Surrogate-model predictions for known or invented materials:

compound & method & remark & conduction band offset (In$_{0.3125}$Ga$_{0.6875}$P relative to Al$_{0.75}$Ga$_{0.25}$As) [eV] \\
\hline
Al$_{x}$Ga$_{1-x}$As (x = 0.75)/In$_{x}$Ga$_{1-x}$P (x = 0.3125) heterojunction, coherently strained to (001)-oriented GaAs$_{0.5}$P$_{0.5}$ & ML-HSE06 + spin-orbit coupling & this method failed a lab check & 0.23 \\